Estimates from a network trained on simulations for materials that may not exist

- monolayer SnS2 on RhTe2: ML-r²SCAN+rVV10 unrelaxed work of separation W_sep 0.3 J m⁻²
- Ag(111)–single-layer Sb2Te3 interface: ML-r²SCAN+rVV10 unrelaxed work of separation W_sep 0.8 J m⁻²
- monolayer h-BN on Tl(0001): ML-r²SCAN+rVV10 unrelaxed work of separation W_sep 0.3 J m⁻²
- Sn(101)–single-layer SnSe2 interface: ML-r²SCAN+rVV10 unrelaxed work of separation W_sep 0.9 J m⁻²
- 1T-TaS2–single-layer ZrS2 interface: ML-r²SCAN+rVV10 unrelaxed work of separation W_sep 0.3 J m⁻²
- CoSi2(111)–single-layer GaTe interface: ML-r²SCAN+rVV10 unrelaxed work of separation W_sep 0.3 J m⁻²
- HfN(100)–single-layer WSSe (S side down) interface: ML-r²SCAN+rVV10 unrelaxed work of separation W_sep 1.4 J m⁻²
- Os(0001)–single-layer InSe interface: ML-r²SCAN+rVV10 unrelaxed work of separation W_sep 2.1 J m⁻²
- NiSi2(110)–single-layer PtS2 interface: ML-r²SCAN+rVV10 unrelaxed work of separation W_sep 0.5 J m⁻²
- In(101)–single-layer Bi2Te3 interface: ML-r²SCAN+rVV10 unrelaxed work of separation W_sep 0.5 J m⁻²
- monolayer WSSe (S side down) on Ti2CCl2: ML-r²SCAN+rVV10 unrelaxed work of separation W_sep 0.3 J m⁻²
- Pt(110)–single-layer WSe2 interface: ML-r²SCAN+rVV10 unrelaxed work of separation W_sep 1.4 J m⁻²
- RuAl(110)–single-layer BiOI interface: ML-r²SCAN+rVV10 unrelaxed work of separation W_sep 0.7 J m⁻²
- Ir(111)–single-layer Bi2Se3 interface: ML-r²SCAN+rVV10 unrelaxed work of separation W_sep 1.3 J m⁻²
- CoSi2(111)–single-layer BiOCl interface: ML-r²SCAN+rVV10 unrelaxed work of separation W_sep 0.3 J m⁻²
- VTe2–single-layer ZrSe3 interface: ML-r²SCAN+rVV10 unrelaxed work of separation W_sep 0.3 J m⁻²
- PdTe2–single-layer WSi2N4 interface: ML-r²SCAN+rVV10 unrelaxed work of separation W_sep 0.3 J m⁻²
- RhTe2–single-layer GaTe interface: ML-r²SCAN+rVV10 unrelaxed work of separation W_sep 0.3 J m⁻²
- monolayer phosphorene on Co(10-10): ML-r²SCAN+rVV10 unrelaxed work of separation W_sep 3.8 J m⁻²
- Rh(110)–single-layer SnSe interface: ML-r²SCAN+rVV10 unrelaxed work of separation W_sep 3.9 J m⁻²
- CuZn(110)–single-layer SnSe2 interface: ML-r²SCAN+rVV10 unrelaxed work of separation W_sep 3.8 J m⁻²
- monolayer ZrNCl on Sn(101): ML-r²SCAN+rVV10 unrelaxed work of separation W_sep 0.3 J m⁻²
- monolayer antimonene on Sn(100): ML-r²SCAN+rVV10 unrelaxed work of separation W_sep 0.4 J m⁻²
- In(001)–single-layer SnS interface: ML-r²SCAN+rVV10 unrelaxed work of separation W_sep 0.5 J m⁻²